According to ML-r2SCAN, InZn₅Ag₆ (111) in No. 65 has a surface energy of 0.95 J/m2.
According to ML-r2SCAN, Mo₅Rb₂O₁₆ in No. 15 has an energy of formation of -2.14 eV/atom.
According to an ML model of a dielectric-dependent hybrid + SOC, KNbO3/PbTiO3 on CaTiO3(001) (remark: this method failed a lab check) has a hole barrier from the first layer into the second of -1.36 eV.
At the ML-DD-RSH-CAM level, the point defect Ta_Zr in ZrBaO₃ in No. 140 (remark: further charges may be stable) shows a transition level above valence band (+1/0) of 5.12 eV.